Properties predicted by machine learning (not first-principles results).

compound; symmetry; functional; static dielectric constant
MgSi4O8; P1; ML-r2SCAN+U and HSE06; 5.27